Properties predicted by machine learning for known or invented materials (not first-principles results)

Crystal	Symmetry	Case	Method	Surface energy per unit area [J/m2]
Bi16O7SCl32	P1	(1 -1 1) facet	ML-r²SCAN+rVV10	0.28
K3Rb9U4Ta2Se18	P-1	(0 0 1) facet	ML-r²SCAN+rVV10	0.33
AlNi3	R-3m	(02-21) facet	ML-r2SCAN meta-GGA	2.27
LuCuS2	Pnma	(1 1 0) facet	ML-r2SCAN meta-GGA	0.63
SrLaNiRuO6	Pc	(1 0 0) facet	ML-r2SCAN meta-GGA	1.38
CsKNbCuTe4	C2	(2 2 -3) facet	ML-r2SCAN meta-GGA	0.14
NiMnBaS4	Imma	(0 0 1) facet	ML-r2SCAN meta-GGA	0.41
TmHO	P-43m	(100) surface	ML-r2SCAN meta-GGA	1.27
Ba2IBrF14	P-3	(12-30) surface	ML-r²SCAN+rVV10	0.30
CsNaCaI4	Pnma	(0 0 1) facet	ML-r2SCAN meta-GGA	0.13
Sr8Mn7P14Ir7Au2	I-4m2	(1 1 8) facet	ML-r2SCAN meta-GGA	1.03
disilver telluride	Pmmn	(0 0 1) facet	ML-r2SCAN meta-GGA	0.20
YFe2CoNiB	Fm-3m	(1 1 0) facet	ML-r2SCAN meta-GGA	1.96
Ge3Se2	P63/mmc	(0001) surface	ML-r²SCAN+rVV10	0.17
Ca3W	P4/mmm	(103) surface	ML-r2SCAN meta-GGA	0.59
Sc7GaO12	C2/c	(2 1 -1) facet	ML-r2SCAN meta-GGA	1.16